Estimated by a model fitted to DFT

Calculations on R-3m RbLaSe2(10-14) on I4/mmm Rb2HgO2(001) with ML-r²SCAN+rVV10 yield a work of separation of 0.2 J m-2.
With ML-r²SCAN+rVV10, we obtain for a GaS(0001) [P6_3/mmc]/V2MoO8(010) [Cmm2] junction a work of separation of 0.26 J m-2.
With ML-r²SCAN+rVV10, we obtain for a Hf(10-10) [P6_3/mmc]/SrCaSi(100) [Pnma] junction (remark: this method failed a lab check: work of separation) a work of separation of 1.73 J m-2.
With ML-r²SCAN+rVV10, we obtain for an IrO2(110) [P4_2/mnm]/YPt3(100) [Pm-3m] junction a work of separation of 3.48 J m-2.
Calculations on a RuAl(100) [Pm-3m]/Te2SO7(010) [Pmn2_1] junction with ML-r²SCAN+rVV10 (remark: this method failed a lab check: work of separation) yield a work of separation of 1 J m-2.
Calculations on a Li(110) [Im-3m]/Nb3Ge(100) [Pm-3n] junction with ML-r²SCAN+rVV10 yield a work of separation of 2.07 J m-2.
Calculations on Pnma PtSi(100) on Fdd2 Sr3P4(110) with ML-r²SCAN+rVV10 (remark: this method failed a lab check: work of separation) yield a work of separation of 1.72 J m-2.
With ML-r²SCAN+rVV10, we obtain for the TiN(001)–Y2SiO5(001) (X2 oxyorthosilicate structure) interface (remark: this method failed a lab check: a work of adhesion's change between two substrates) a work of separation of 0.97 J m-2.